Estimates, from a fitted model

Columns: ML-estimated E_g [eV]; ML-estimated enthalpy of formation ΔH_f [eV/atom]; ML-estimated Young's modulus E [GPa]; ML-estimated low-frequency dielectric constant
NaYb0.25Er0.75O2: 4.35 -3.19 150 13.8
CsIn(SiSe3)2: 2.39 -0.82 30 9.9
Ca0.09Cd0.91I2: 3.43 -0.79 22 9.7
Mg2AgInSe3.76S0.24: 2.11 -0.95 42 8.1
Y4InSbS9: 1.96 -1.72 76 20.1
Ba2Si5N8: 4.23 -1.38 250 11.4
CdAl2PbS5: 2.71 -1.01 53 17.6
Li2Si2Se5: 3.10 -0.89 33 7.6
In0.99Ge0.01Se: 1.33 -0.60 38 10.2
LaTl2P2S7: 2.79 -0.89 37 13.9
OsSe0.1S1.9: 1.90 -0.51 310 17.8
In0.26Ga1.74HgSe4 (I-4): 1.88 -0.61 53 12.6
Na2Dy2Ta6Te4O27: 4.01 -2.57 110 30.5
Eu2YScS2O4: 2.16 -3.30 130 15.9
In0.96Cu0.92Ag0.08Te2: 0.96 -0.33 51 12.2
La4FeBi0.1Sb1.9S10: 1.00 -1.62 66 23.7